Neural-network predictions for possibly hypothetical materials (not first-principles results):

With ML-r2SCAN, we obtain for Cu5Al4 (space group P63/mcm) an average imaginary part of the interband relative permittivity (800–2500 nm) of 44.7. Calculations on Sc2Zn16Ag3Au6 (space group Immm) with ML-r2SCAN yield an average imaginary part of the interband relative permittivity (800–2500 nm) of 54.9. With ML-r2SCAN, we obtain for TiWPt2 (space group Fm-3m) an average imaginary part of the interband relative permittivity (800–2500 nm) of 44.5. With ML-r2SCAN, we obtain for BaIr₂MgNb (space group #119) an average imaginary part of the interband relative permittivity (800–2500 nm) of 24.6. With ML-r2SCAN, we obtain for GaPt₃Ti₂ (space group #10) an average imaginary part of the interband relative permittivity (800–2500 nm) of 41.2. Calculations on TiN (titanium nitride) (space group #62) with ML-r2SCAN yield an average imaginary part of the interband relative permittivity (800–2500 nm) of 30.9. Calculations on Al₈In₄LaNd₂Rh₂ (space group #147) with ML-r2SCAN yield an average imaginary part of the interband relative permittivity (800–2500 nm) of 35.1. Calculations on MgNiCo4Cr2 (space group C2/m) with ML-r2SCAN yield an average imaginary part of the interband relative permittivity (800–2500 nm) of 50.1. Calculations on CGa₂Ir₂Sr₂ (space group #12) with ML-r2SCAN yield an average imaginary part of the interband relative permittivity (800–2500 nm) of 19.6. Calculations on Co₃GaV₂ (space group #194) with ML-r2SCAN yield an average imaginary part of the interband relative permittivity (800–2500 nm) of 49.5. With ML-r2SCAN, we obtain for C₂CrGa₂Ti₃ (space group #156) an average imaginary part of the interband relative permittivity (800–2500 nm) of 30.7. With ML-r2SCAN, we obtain for Ir₄Ta₃V (space group #10) an average imaginary part of the interband relative permittivity (800–2500 nm) of 29.8.